Values estimated by a neural network for possibly hypothetical materials (not first-principles results)

ML-r²SCAN predicts that orthorhombic IrPd5Al6 (Immm) has a real part of the dielectric constant at a wavelength of 633 nm of -7.